# Neural-network predictions for known or invented materials

We ran ML-r2SCAN with HSE06 band edges on interstitial Pt in Li2CN2 (space group I4/mmm) (in the growth that favours it most) (remark: further charges may be stable) and found that its formation energy with Fermi level in mid gap is 4.81 eV.